Compound  Functional  Remark  Result
Sr₀.₅Pb₀.₅Zr₀.₇₅Hf₀.₂₅O₃/K₀.₅Ag₀.₅TaO₃, pseudomorphic on BaTiO₃(001)  an ML model of a dielectric-dependent hybrid + SOC  this method failed a lab check  CBO (K₀.₅Ag₀.₅TaO₃ − Sr₀.₅Pb₀.₅Zr₀.₇₅Hf₀.₂₅O₃) -1.19 eV
PbSn₀.₂₅Ti₀.₇₅O₃/BaHf₀.₂₅Ti₀.₇₅O₃, pseudomorphic on NdScO₃(001)  an ML model of a dielectric-dependent hybrid + SOC  this method failed a lab check  CBO (BaHf₀.₂₅Ti₀.₇₅O₃ − PbSn₀.₂₅Ti₀.₇₅O₃) 0.04 eV